ML estimates (not first-principles results)

amorphous Hf74Zr26 oxynitride with 35% N by ML-r2SCAN (remark: a learned potential made the glass) -> static relative permittivity ε_r 24.9
glassy tin silicon oxide (Si/(Sn+Si) = 0.39) by ML-r2SCAN (remark: a learned potential made the glass) -> static relative permittivity ε_r 9.6
glassy Si-Ca-O-N (cation ratio Si:Ca = 69:31, N/(N+O) = 0.48) by ML-r2SCAN (remark: a learned potential made the glass) -> static relative permittivity ε_r 9.4
glassy zinc gallium tungsten oxide (Ga/(Zn+Ga+W) = 0.1, W/(Zn+Ga+W) = 0.04) by ML-r2SCAN (remark: a learned potential made the glass) -> static relative permittivity ε_r 13.0
glassy TiGaTaOx (Ti:Ga:Ta = 67:25:8) by ML-r2SCAN (remark: a learned potential made the glass) -> static relative permittivity ε_r 23.5
glassy Sb–Se (42 at.% Sb and 58 at.% Se) by ML-r2SCAN (remark: a learned potential made the glass) -> static relative permittivity ε_r 28.4
amorphous Sn35Al29Ta24Ga12 oxide by ML-r2SCAN (remark: a learned potential made the glass) -> static relative permittivity ε_r 13.3
glassy SnZrAlOx (Sn:Zr:Al = 53:28:19) by ML-r2SCAN (remark: a learned potential made the glass) -> static relative permittivity ε_r 15.5
glassy Si-B-Hf-O-N (cation ratio Si:B:Hf = 86:12:2, N/(N+O) = 0.3) by ML-r2SCAN (remark: a learned potential made the glass) -> static relative permittivity ε_r 5.06
glassy Sn–W–H (64 at.% Sn, 23 at.% W and 13 at.% H, 2.310 g/cm3) by ML-r2SCAN (remark: a learned potential made the glass) -> static relative permittivity ε_r 20.9
glassy silicon titanium tin oxide (Ti/(Si+Ti+Sn) = 0.4, Sn/(Si+Ti+Sn) = 0.17) by ML-r2SCAN (remark: a learned potential made the glass) -> static relative permittivity ε_r 10.0
glassy ZnGeInWOx (Zn:Ge:In:W = 37:32:17:14) by ML-r2SCAN (remark: a learned potential made the glass) -> static relative permittivity ε_r 11.7